Values estimated by a neural network for materials that may not exist (not first-principles results)

Formula	Space group	System	Method	Remark	Result
Pnma Ca2Ge(001) on F-43m GaAs(110)	-	-	ML-r2SCAN+rVV10	this method failed a lab check	work of separation 1.25 J m-2
Pt3V on amorphous Al2O3	-	-	ML-DFT (r2SCAN)	a learned potential made the glass; this method failed a lab check	effective work function (EWF) 5.00 eV
Pd(001) on YVO$_4$(100) (zircon type)	-	-	ML-r2SCAN+rVV10	this method failed a lab check	work of separation 0.95 J m-2
non-crystalline tantalum aluminum silicon oxide (Ta$_{0.36}$Al$_{0.33}$Si$_{0.31}$O$_{2.015}$)	-	-	an ML model of a learned potential	-	mass density 4.25 g/cm^3
fcc Ag	-	Cu as a dilute alloying solute	ML-DFT (r2SCAN)	-	solution energy referenced to the solute's elemental chemical potential 0.42 eV
Mg$_2$NiO$_3$ (110)	C2/m	from the bulk band edges	ML-hybrid DFT (HSE06)	-	valence band maximum below the vacuum level 6.02 eV
Na2Ta4O11	R-3c	Mg on Na's site, in the growth that favours it most	ML-r2SCAN with HSE06 band edges	further charges may be stable	formation energy for E$_F$ in the middle of the band gap -0.59 eV
Sc$_3$Co$_6$Si$_2$	Im$\bar{3}$m	-	ML-r2SCAN, from the Fermi surface	-	average unscreened plasma frequency 1.93 eV